Output of a DFT surrogate for known or invented materials (not simulated directly).

Calculations on a (010) slab of orthorhombic SrCu₂S₂ (No. 62) with ML-r2SCAN yield a VBM depth below vacuum of 3.83 eV.
With ML-r2SCAN, we obtain for monoclinic Fe₅Ti₅Ge₆ (No. 11) an elastic shear modulus of 71 GPa.
Calculations on glassy Hf₁₆.₅Si₉.₄La₇.₅Al₄.₁O₄₈.₇N₁₃.₇ with ML-r2SCAN with HSE06's shift (remark: a learned potential made the glass; this method failed a lab check) yield an estimated E_Tauc of 4.29 eV.
Calculations on Cs13Na13AgBi9 (P1) with ML-HSE06 yield an estimated bandgap of 0.81 eV.
With ML-r2SCAN, we obtain for a (01-12) slab of rhombohedral NbSc₂B₆ (No. 166) a surface energy γ of 2.94 J m⁻².
Calculations on a (001) slab of monoclinic CrP₂O₇ (No. 4) with ML-r2SCAN+U+rVV10 yield a VBM depth below vacuum of 8.96 eV.
With ML-r2SCAN, we obtain for the (10-12) surface of Zr2V3Bi (P63/mmc) an E_vac − EF of 3.51 eV.
With an ML model of a dielectric-dependent hybrid+SOC, we obtain for a KNbO₃/Y₀.₅La₀.₅ScO₃ heterostructure on LaAl₀.₂₅Sc₀.₇₅O₃(001) (remark: this method failed a lab check) a conduction band offset of La₀.₅Y₀.₅ScO₃ with respect to KNbO₃ of 3.29 eV.
With an ML model of the study of adsorption in HSE06+D4 (starting from r2SCAN's structures), we obtain for a (100) slab of cubic GaZn₃ (No. 221) a HSE06+D4 adsorption energy of sulfur of -0.91 eV.
Calculations on Fm-3m Ir(110) on F-43m GaAs(110), fit 4 with ML-r2SCAN+rVV10 with HSE06 band edges (remark: this method failed a lab check) yield a φBn of 0.61 eV.
With ML-r2SCAN with hybrid band edges, we obtain for amorphous SrO on a Ge substrate (remark: a learned potential made the glass; this method failed a lab check) a conduction band discontinuity (SrO minus Ge) of 1.66 eV.
Calculations on orthorhombic rubidium cadmium trifluoride (No. 62) with ML-r2SCAN and r2SCAN+rVV10 yield a high-frequency relative permittivity of 2.32.